51Ga₂O₃·49Ta₂O₅ glass
functional: ML-r2SCAN+rVV10
remark: a learned potential made the glass
density: 6.49 g/cm³

amorphous Te75Si18Na7
functional: ML-r²SCAN
remark: a learned potential made the glass
density: 4.94 g/cm³

Pt₂₆Ir₂₆P₄₈ glass
functional: ML-r²SCAN
remark: a learned potential made the glass
density: 11.64 g/cm³

amorphous Sb19Si20Te61
functional: ML-r2SCAN+rVV10
remark: a learned potential made the glass
density: 4.97 g/cm³

amorphous Hf79Co21 oxynitride with 16% N
functional: ML-r2SCAN+rVV10
remark: a learned potential made the glass
density: 9.15 g/cm³

Si₀.₈₇Al₀.₁₃O₁.₀₉₂N₀.₅₆₂ glass
functional: ML-r2SCAN+rVV10
remark: a learned potential made the glass
density: 2.65 g/cm³

63.8MgO·28.1GeO₂·8.1Ta₂O₅ glass
functional: ML-r2SCAN+rVV10
remark: a learned potential made the glass
density: 4.73 g/cm³

58.2Bi₂O₃·15.5Nb₂O₅·18.2GeO₂·8.2Al₂O₃ glass
functional: ML-r2SCAN+rVV10
remark: a learned potential made the glass
density: 7.17 g/cm³

81.7CaO·18.3Ga₂O₃ glass
functional: ML-r2SCAN+rVV10
remark: a learned potential made the glass
density: 3.64 g/cm³

56.2PbO·18.4TeO₂·17.3BaO·8.1Bi₂O₃ glass
functional: ML-r2SCAN+rVV10
remark: a learned potential made the glass
density: 7.27 g/cm³

amorphous N69Hf15P16
functional: ML-r²SCAN
remark: a learned potential made the glass
density: 6.31 g/cm³

Si₁₃Te₆₂Se₂₅ glass
functional: ML-r2SCAN+rVV10
remark: a learned potential made the glass
density: 4.90 g/cm³

amorphous Nb55Se28La17 oxynitride with 50% N
functional: ML-r2SCAN+rVV10
remark: a learned potential made the glass
density: 5.22 g/cm³

amorphous Si64Al36 oxynitride with 45% N
functional: ML-r2SCAN+rVV10
remark: a learned potential made the glass
density: 2.88 g/cm³

amorphous Si52La35B13 oxide
functional: ML-r2SCAN+rVV10
remark: a learned potential made the glass
density: 3.99 g/cm³

glassy Co₇₅Nb₁₃Hf₁₂
functional: ML-r²SCAN
remark: a learned potential made the glass
density: 10.03 g/cm³